Machine-learning estimates, not calculations

wurtzite AlN in P63mc, Mo on Al's site next to interstitial Na | surrogate HSE (remark: shallow levels aren't counted) | (0/−1) level relative to the valence band maximum: 4.84 eV